These calculated values have been blurred a little, so none is exact

wurtzite BeO in P63mc, Li on Be's site next to Li on Be's site | approximate hybrid DFT (HSE06) | (2−/1−) double acceptor level above the valence band 1.67 eV
sapphire (Al2O3), Si_Al-Zr_Al pair | approximate hybrid DFT (HSE06) (remark: some electrons of Si_Al–Zr_Al(-3) may be the host's own; some electrons of Si_Al–Zr_Al(-4) may be the host's own) | (4−/3−) transition level above the valence band 7.69 eV
wurtzite AlN, C_N-Zn_Al pair | approximate hybrid DFT (HSE06) (remark: C_N–Zn_Al(+3) has rearranged away from the named sites) | E_bind (isolated defects minus complex) for (C_N-Zn_Al)^{3+} from C_N^{3+} + Zn_Al^{0} 3.41 eV
HfZrO4 in Pc, C on O's site next to Sr on Hf's site, an ordered alloy | approximate hybrid DFT (HSE06) | (3−/2−) triple acceptor level below the conduction band 0.96 eV
C in Fd-3m, As on C's site next to O on C's site | approximate hybrid DFT (HSE06) | (1+/2+) double donor level above the valence band 0.5 eV
wurtzite GaN in P63mc, C on N's site next to C on N's site | approximate hybrid DFT (HSE06) | (1−/2+) transition level above the valence band 0.71 eV
beta-Si3N4, Al_Si-C_Si pair | approximate hybrid DFT (HSE06) (remark: the host may rearrange around Al_Si–C_Si(+1)) | (0/1+) donor level above the valence band 0.76 eV
4H-SiC in P63mc, Si on C's site next to vanadium (V, which isn't a vacancy) on Si's site | approximate hybrid DFT (HSE06) | E_bind (isolated defects minus complex) for p-type limit, EF = Ev 1.78 eV